These calculated values have been blurred a little, so none is exact

[approximate HSE06 hybrid DFT] monoclinic HfO2 (space group P21/c), Al on Hf's site next to Ta on Hf's site (remark: the host may rearrange around Al_Hf–Ta_Hf(+2)): transition level ε(2+/1+) measured from the VBM = 0.46 eV
[approximate HSE06 hybrid DFT] ordered Hf0.5Zr0.5O2 (space group Pc), V(O)–N(O) center, modeled as an ordered alloy (remark: a level of N_O–v_O may be missing): transition level ε(1-/2-) measured from the VBM = 5.28 eV
[approximate HSE06 hybrid DFT] alpha-alumina, Cl(O)–C(O) center: transition level ε(1+/0) measured from the VBM = 3.52 eV
[approximate HSE06 hybrid DFT] 4H-silicon carbide (space group P6_3mc), P(C)–Cl(C) center: transition level ε(1+/0) measured from the VBM = 2.19 eV
[approximate HSE06 hybrid DFT] AlN (aluminum nitride), Li(Al)–Ga(Al) center: transition level ε(1-/2-) measured from the VBM = 1.62 eV
[approximate HSE06 hybrid DFT] C (carbon) (space group Fd-3m), V(C)–Al(C) center: transition level ε(1-/2-) measured from the VBM = 2.49 eV
[approximate HSE06 hybrid DFT] m-zirconia, Hf(Zr)–Ga(Zr) center (remark: the host may rearrange around Ga_Zr–Hf_Zr(+1)): transition level ε(1+/0) measured from the VBM = 0.61 eV
[approximate HSE06 hybrid DFT] α-quartz silica (space group P3_221), C(O)–B(Si) center (remark: B_Si–C_O(-3) has rearranged away from the named sites; B_Si–C_O(-3) may not be converged): transition level ε(2-/3-) measured from the VBM = 5.78 eV
[approximate HSE06 hybrid DFT] beta-Ga2O3 (space group C2/m), C on O's site next to Fe on Ga's site: transition level ε(1-/2-) measured from the VBM = 4.4 eV